Within ML-r2SCAN+rVV10, glassy Si0.72Hf0.28O0.94N0.71 (remark: a learned potential made the glass) is found to have a Young's modulus of 139 GPa.
amorphous Hf56Co30Sc14 oxide was studied in ML-r2SCAN+rVV10 (remark: a learned potential made the glass), where its Young's modulus equals 136 GPa.
melt-quenched amorphous Fe64Hf8B4P24 (at.%) was studied in ML-DFT (r2SCAN) (remark: a learned potential made the glass; the modulus is about 15% above a fully relaxed glass's), where its Young's modulus equals 148 GPa.
glassy La2O3–Nb2O5–HfO2 (53.6 mol% La2O3, 28.2 mol% Nb2O5, 18.2 mol% HfO2) was studied in ML-r2SCAN+rVV10 (remark: a learned potential made the glass), where its Young's modulus equals 84 GPa.
Within ML-r2SCAN+rVV10, amorphous Ta40Zr36Ti24 oxide (remark: a learned potential made the glass) is found to have a Young's modulus of 112 GPa.
amorphous Sb13As56S31 was studied in ML-r2SCAN+rVV10 (remark: a learned potential made the glass), where its Young's modulus equals 22.3 GPa.
Within ML-r2SCAN+rVV10, glassy SiO2–Ga2O3–CaO (74.1 mol% SiO2, 17.6 mol% Ga2O3, 8.2 mol% CaO) (remark: a learned potential made the glass) is found to have a Young's modulus of 65 GPa.
glassy B2O3–SnO2 (73.9 mol% B2O3, 26.1 mol% SnO2) was studied in ML-r2SCAN+rVV10 (remark: a learned potential made the glass), where its Young's modulus equals 39.5 GPa.
Within ML-DFT (r2SCAN), melt-quenched amorphous La47Fe44B9 (at.%) (remark: a learned potential made the glass; the modulus is about 15% above a fully relaxed glass's) is found to have a Young's modulus of 37.3 GPa.
glassy CaO–MgO–GeO2 (72 mol% CaO, 22 mol% MgO, 6 mol% GeO2) was studied in ML-r2SCAN+rVV10 (remark: a learned potential made the glass), where its Young's modulus equals 79 GPa.
Within ML-r2SCAN+rVV10, amorphous In55As45 oxide (remark: a learned potential made the glass) is found to have a Young's modulus of 84 GPa.
Within ML-r2SCAN+rVV10, glassy SnO2-In2O3-Ga2O3 (molar ratio 55.1:23.2:21.7) (remark: a learned potential made the glass) is found to have a Young's modulus of 120 GPa.
Within ML-r2SCAN+rVV10, glassy SiO2–HfO2–Al2O3 (62.4 mol% SiO2, 31.7 mol% HfO2, 5.8 mol% Al2O3) (remark: a learned potential made the glass) is found to have a Young's modulus of 81 GPa.
glassy SiO2–Li2O (83.7 mol% SiO2, 16.3 mol% Li2O) was studied in ML-r2SCAN+rVV10 (remark: a learned potential made the glass), where its Young's modulus equals 66 GPa.
glassy O77H23 (at.%, 2.207 g/cc) was studied in ML-r2SCAN+rVV10 (remark: a learned potential made the glass), where its Young's modulus equals 102 GPa.
Within ML-r2SCAN+rVV10, glassy Bi36Ge41Si23 (at.%) (remark: a learned potential made the glass) is found to have a Young's modulus of 49.7 GPa.
glassy Ge22Te8Se70 (at.%) was studied in ML-r2SCAN+rVV10 (remark: a learned potential made the glass), where its Young's modulus equals 13.7 GPa.
glassy La2O3–ZrO2 (92.3 mol% La2O3, 7.7 mol% ZrO2) was studied in ML-r2SCAN+rVV10 (remark: a learned potential made the glass), where its Young's modulus equals 77 GPa.
glassy P2O5–Bi2O3 (52 mol% P2O5, 48 mol% Bi2O3) was studied in ML-r2SCAN+rVV10 (remark: a learned potential made the glass), where its Young's modulus equals 49.1 GPa.
Within ML-DFT (r2SCAN), glassy W57P8H35 (at.%) (remark: a learned potential made the glass; the modulus is about 15% above a fully relaxed glass's) is found to have a Young's modulus of 194 GPa.
Within ML-r2SCAN+rVV10, glassy Si0.61Al0.34B0.05O1.47N0.22 (remark: a learned potential made the glass) is found to have a Young's modulus of 100 GPa.
glassy Ta2O5–TiO2–Sc2O3 (67.8 mol% Ta2O5, 26.1 mol% TiO2, 6.1 mol% Sc2O3) was studied in ML-r2SCAN+rVV10 (remark: a learned potential made the glass), where its Young's modulus equals 96 GPa.
Within ML-r2SCAN+rVV10, glassy SiO2–Al2O3–SrO–B2O3 (76.6 mol% SiO2, 10.9 mol% Al2O3, 9.1 mol% SrO, 3.4 mol% B2O3) (remark: a learned potential made the glass) is found to have a Young's modulus of 66 GPa.
amorphous Y60Si40 oxynitride with 8% N was studied in ML-r2SCAN+rVV10 (remark: a learned potential made the glass), where its Young's modulus equals 104 GPa.
glassy SnO2–HfO2 (83 mol% SnO2, 17 mol% HfO2) was studied in ML-r2SCAN+rVV10 (remark: a learned potential made the glass), where its Young's modulus equals 132 GPa.
glassy HfO2–Al2O3–ZrO2 (82.2 mol% HfO2, 11.1 mol% Al2O3, 6.7 mol% ZrO2) was studied in ML-r2SCAN+rVV10 (remark: a learned potential made the glass), where its Young's modulus equals 153 GPa.
Within ML-r2SCAN+rVV10, glassy Sc21Si71H8 (at.%, 2.323 g/cc) (remark: a learned potential made the glass) is found to have a Young's modulus of 105 GPa.
glassy Si0.42W0.42Ca0.16O1.11N0.77 was studied in ML-r2SCAN+rVV10 (remark: a learned potential made the glass), where its Young's modulus equals 96 GPa.
Within ML-r2SCAN+rVV10, glassy Al2O3–HfO2–SiO2–Sc2O3 (35.5 mol% Al2O3, 41.1 mol% HfO2, 17 mol% SiO2, 6.4 mol% Sc2O3) (remark: a learned potential made the glass) is found to have a Young's modulus of 138 GPa.
Within ML-r2SCAN+rVV10, amorphous C63N37 at 1.830 g/cm³ (remark: a learned potential made the glass) is found to have a Young's modulus of 122 GPa.
Within ML-r2SCAN+rVV10, amorphous Si55Ga23H19O3 at 2.064 g/cm³ (remark: a learned potential made the glass) is found to have a Young's modulus of 83 GPa.
Within ML-r2SCAN+rVV10, glassy La0.89Si0.11O1.21N0.23 (remark: a learned potential made the glass) is found to have a Young's modulus of 77 GPa.